Properties predicted by machine learning (not calculations)

Calculations on amorphous Y53Al42Mo5 oxide with ML-r2SCAN+rVV10 (remark: a learned potential made the glass) yield a modulus of elasticity in tension of 118 GPa.